Approximate values: calculated results with some random noise added.

For diffusion of interstitial Sb in zircon-type hafnium(IV) silicate (I4$_{1}$/amd, singly negative), the approximate HSE06 hybrid DFT migration barrier (along [0 0 1]) is about 1.15 eV.
Applied to Sb migration by the interstitial mechanism in InGaAs2 (P-4m2, ordered zinc-blende, charge +1) (remark: The search reached its limit of time before it had tried every likely hop, so a lower path is likelier than usual), approximate r2SCAN meta-GGA gives the migration barrier (along [1 0 0]) as 1.1 eV.
Approximate HSE06 hybrid DFT migration barrier (within the (0 0 1) plane) for diffusion of interstitial P in rhombohedral yttrium oxide fluoride (R$\bar{3}$m, net charge +5) (remark: r2SCAN's barrier changed by -0.77 eV from the smaller supercell to the larger, so it may not be converged in the cell's size; In r2SCAN another form that isn't compact lies up to 0.1 eV below the one that the barrier counts from; In r2SCAN the search met a form with two or more host atoms on other elements' sites, 4.0 eV under the path's top; The r2SCAN search in 96 sites also met a path whose top is at only about 1.8 eV; The lowest form's or the saddle's largest moves, in the smaller cell and then in HSE06, add up to over 0.8 Å, so HSE06's value is less sure): 2.41 eV.
[approximate r2SCAN meta-GGA] The migration barrier (in all three dimensions) for Ag migration by the interstitial mechanism in CaF2 (Fm-3m, fluorite-type, charge +1) (remark: r2SCAN's barrier changed by -0.33 eV from the smaller supercell to the larger, so it may not be converged in the cell's size) is about 1.58 eV.
Based on approximate HSE06 hybrid DFT, the migration barrier (along [1 2 -1]) for diffusion of interstitial Ni in rhombohedral lanthanum aluminium oxide (R$\bar{3}$c, doubly positive) (remark: At the highest saddle the closed shell isn't the lowest electronic state; If the spin changes on the way, to 2 unpaired electrons, the barrier in r2SCAN could be as low as 2.36 eV; If the spin changes on the way, to 2 unpaired electrons, the barrier in HSE06 could be as low as 2.08 eV) is estimated at 3.05 eV.
The approximate r2SCAN meta-GGA value of the migration barrier (in all three dimensions) for diffusion of interstitial Ca in germanium (Ge) (doubly positive) is 1.39 eV.
In the approximate HSE06 hybrid DFT description of diffusion of interstitial La in orthorhombic yttrium(III) fluoride (Pnma, triply positive) (remark: In r2SCAN a form with the displaced host atom further from the guest, or the host further rearranged, lies up to 0.4 eV below the lowest compact form), the migration barrier (within the (1 0 0) plane) is about 1.8 eV.
Approximate r2SCAN meta-GGA migration barrier (in all three dimensions) for diffusion of interstitial Mn in rhombohedral lanthanum aluminium oxide (R$\bar{3}$c, doubly positive, unpaired electrons: 3): about 2.5 eV.
The migration barrier (along [0 0 1]) for diffusion of interstitial W in rutile germanium(IV) oxide (P4$_{2}$/mnm, triply positive, unpaired electrons: 1), according to approximate HSE06 hybrid DFT, is 2.34 eV.
For diffusion of interstitial W in wurtzite beryllium monoxide (P6$_{3}$mc, doubly positive, unpaired electrons: 2), we find the approximate r2SCAN meta-GGA migration barrier (within the (0 0 1) plane) to be 1.28 eV.
If you need the migration barrier (in all three dimensions) for migration of the $\mathrm{C_{O}}$–$\mathrm{V_{O}}$ pair in corundum aluminum(III) oxide (R$\bar{3}$c, doubly negative) (remark: At the highest saddle the closed shell isn't the lowest electronic state), approximate HSE06 hybrid DFT gives about 5.31 eV.
Within the approximate HSE06 hybrid DFT approximation, the migration barrier (in all three dimensions) for vacancy-mediated Zn diffusion on the B sublattice in cubic boron arsenide (BAs) (F4̄3m, zinc-blende, charge state -4) (remark: The guest and the vacancy have formal charges of one sign, so they may repel, and be kept together only by the definition; In r2SCAN a form with the empty site further from the guest, or the host further rearranged, lies up to 0.2 eV below the lowest compact form; The r2SCAN search in 216 sites also met a path whose top is at only about 3.1 eV) takes the value about 3.67 eV.
Our approximate HSE06 hybrid DFT estimate of the migration barrier (within the (0 0 1) plane) for Si migration by the vacancy mechanism in Al2O3 (R-3c, corundum, on Al's site, paired with a vacancy of Al, charge -2) is 2.45 eV.
As for migration of the $\mathrm{C_{Si}}$–$\mathrm{V_{Si}}$ pair in elemental silicon (Si) (net charge 0, unpaired electrons: 2) (remark: If the spin changes on the way, to 0 unpaired electrons, the barrier in r2SCAN could be as low as 2.46 eV; If the spin changes on the way, to 0 unpaired electrons, the barrier in HSE06 could be as low as 2.37 eV), the migration barrier (in all three dimensions) with approximate r2SCAN meta-GGA comes out at about 2.5 eV.
